{"formula": "MgCa2O3", "sg": "P63mc", "xc": "ML-r2SCAN meta-GGA", "electronic polarisability [Å³ per formula unit]": 8.3}
{"formula": "Zn2Hg2MgSe5", "sg": "I-4m2, tetragonal", "xc": "ML-r²SCAN and r²SCAN+rVV10", "electronic polarisability [Å³ per formula unit]": 41.5}
{"formula": "Sr3Te2Se", "sg": "P-1, triclinic", "xc": "ML-r²SCAN and r²SCAN+rVV10", "electronic polarisability [Å³ per formula unit]": 29.6}
{"formula": "BiBaPO5", "sg": "P3221, trigonal", "xc": "ML-r2SCAN meta-GGA", "electronic polarisability [Å³ per formula unit]": 13.5}
{"formula": "CdZnSnF6", "sg": "P312", "xc": "ML-r2SCAN meta-GGA", "electronic polarisability [Å³ per formula unit]": 11.9}
{"formula": "WSc2O6", "sg": "P42/mnm, tetragonal", "xc": "ML-HSE06 hybrid DFT", "electronic polarisability [Å³ per formula unit]": 13.8}
{"formula": "PuCaNa2Se4", "sg": "P2/m, monoclinic", "xc": "ML-HSE06 hybrid DFT", "electronic polarisability [Å³ per formula unit]": 29.5}
{"formula": "UPr3O6Br3", "sg": "P63/m, hexagonal", "xc": "ML-r2SCAN meta-GGA", "electronic polarisability [Å³ per formula unit]": 31.6}